BaCu4Ge2Mg2O9 (space group P-1), temperature: 300 / ML-r2SCAN / average LTC at room temperature excluding isotope scattering, from r2SCAN Boltzmann transport calculations 3.20 W/m·K